Neural-network predictions for known or invented materials (not calculations).

[ML-DFT-HSE06] trigonal Br6 Cs1 Pu1 Sr1 in P-31c: estimated Eg^dir = 3.7 eV